Surrogate-model predictions

bixbyite In2O3 (space group Ia-3), Y on In's site next to interstitial Mn; ML-estimated HSE06; pair binding energy for n-type limit, E<sub>F</sub> = E<sub>c</sub> (isolated defects minus complex) 0.08 eV
CaF2 (space group Fm-3m), As on Ca's site next to Y on Ca's site; ML-predicted HSE06; pair binding energy for E<sub>F</sub> = E<sub>v</sub> + E<sub>g</sub>/2 (isolated defects minus complex) -0.12 eV
Si<sub>2</sub>N<sub>2</sub>O (space group Cmc2<sub>1</sub>), substitutional Te impurity at the O site neighboring Ni at an interstitial site (Te<sub>O</sub>–Ni<sub>i</sub>); surrogate HSE06; pair binding energy for Te<sub>O</sub><sup>+</sup> + Ni<sub>i</sub><sup>+</sup> -> (Te<sub>O</sub>–Ni<sub>i</sub>)<sup>2+</sup> (isolated defects minus complex) 0.1 eV
monoclinic HfO2 (space group P21/c), Nb on Hf's site next to Te on O's site; surrogate HSE06; pair binding energy for n-type limit, E<sub>F</sub> = E<sub>c</sub> (isolated defects minus complex) 0.79 eV
diamond cubic Si, substitutional Sb dopant neighboring Li at an interstitial site (Sb<sub>Si</sub>–Li<sub>i</sub>); ML-estimated HSE06; pair binding energy for Sb<sub>Si</sub><sup>+</sup> + Li<sub>i</sub><sup>+</sup> -> (Sb<sub>Si</sub>–Li<sub>i</sub>)<sup>2+</sup> (isolated defects minus complex) -0.4 eV
4H-SiC, substitutional P impurity at the Si site neighboring the Si vacancy (P<sub>Si</sub>–V<sub>Si</sub>); ML-estimated HSE06; pair binding energy for P<sub>Si</sub><sup>+</sup> + V<sub>Si</sub><sup>4-</sup> -> (P<sub>Si</sub>–V<sub>Si</sub>)<sup>3-</sup> (isolated defects minus complex) 1.92 eV
HfSiO4 (space group I41/amd), Ag on Hf's site next to interstitial Fe; estimated HSE06; pair binding energy for Ag<sub>Hf</sub><sup>3-</sup> + Fe<sub>i</sub><sup>2+</sup> -> (Ag<sub>Hf</sub>–Fe<sub>i</sub>)<sup>-</sup> (isolated defects minus complex) 3.51 eV
antiferrodistortive SrTiO<sub>3</sub>, substitutional Re impurity at the Ti site neighboring a substitutional Se impurity at the O site (Re<sub>Ti</sub>–Se<sub>O</sub>); ML-HSE06; pair binding energy for Re<sub>Ti</sub><sup>+</sup> + Se<sub>O</sub><sup>0</sup> -> (Re<sub>Ti</sub>–Se<sub>O</sub>)<sup>+</sup> (isolated defects minus complex) 0.15 eV
β-Ga<sub>2</sub>O<sub>3</sub> (space group C2/m), substitutional B impurity at the Ga site neighboring a substitutional F impurity at the O site (B<sub>Ga</sub>–F<sub>O</sub>); estimated HSE06; pair binding energy for B<sub>Ga</sub><sup>0</sup> + F<sub>O</sub><sup>+</sup> -> (B<sub>Ga</sub>–F<sub>O</sub>)<sup>+</sup> (isolated defects minus complex) 0.49 eV
quartz (SiO<sub>2</sub>) (space group P3<sub>2</sub>21), substitutional Ba impurity at the Si site neighboring a substitutional Te impurity at the O site (Ba<sub>Si</sub>–Te<sub>O</sub>); ML-predicted HSE06; pair binding energy for Ba<sub>Si</sub><sup>+</sup> + Te<sub>O</sub><sup>+</sup> -> (Ba<sub>Si</sub>–Te<sub>O</sub>)<sup>2+</sup> (isolated defects minus complex) 5.44 eV
zinc blende InP (space group F-43m), P vacancy neighboring Cl at an interstitial site (V<sub>P</sub>–Cl<sub>i</sub>); surrogate HSE06; pair binding energy for V<sub>P</sub><sup>+</sup> + Cl<sub>i</sub><sup>+</sup> -> (V<sub>P</sub>–Cl<sub>i</sub>)<sup>2+</sup> (isolated defects minus complex) 1.21 eV
2H-WSe2 (space group P63/mmc), P on Se's site next to Si on Se's site; ML-estimated HSE06; pair binding energy for P<sub>Se</sub><sup>-</sup> + Si<sub>Se</sub><sup>-</sup> -> (P<sub>Se</sub>–Si<sub>Se</sub>)<sup>2-</sup> (isolated defects minus complex) -0.19 eV
h-BN (space group P63/mmc), Al on B's site next to interstitial vanadium (V, which isn't a vacancy); estimated HSE06; pair binding energy for neutral defects (isolated defects minus complex) 2.23 eV
β-Si<sub>3</sub>N<sub>4</sub>, substitutional Ga impurity at the N site neighboring a substitutional La impurity at the Si site (Ga<sub>N</sub>–La<sub>Si</sub>); ML-predicted HSE06; pair binding energy for Ga<sub>N</sub><sup>0</sup> + La<sub>Si</sub><sup>-</sup> -> (Ga<sub>N</sub>–La<sub>Si</sub>)<sup>-</sup> (isolated defects minus complex) 0.68 eV
theta-Al<sub>2</sub>O<sub>3</sub>, substitutional Na impurity at the Al site neighboring Ni at an interstitial site (Na<sub>Al</sub>–Ni<sub>i</sub>); ML-estimated HSE06; pair binding energy for Na<sub>Al</sub><sup>0</sup> + Ni<sub>i</sub><sup>2+</sup> -> (Na<sub>Al</sub>–Ni<sub>i</sub>)<sup>2+</sup> (isolated defects minus complex) 2.28 eV
wurtzite BeO (space group P6<sub>3</sub>mc), substitutional C impurity at the Be site neighboring K at an interstitial site (C<sub>Be</sub>–K<sub>i</sub>); ML-estimated HSE06; pair binding energy for p-type limit, E<sub>F</sub> = E<sub>v</sub> (isolated defects minus complex) -0.96 eV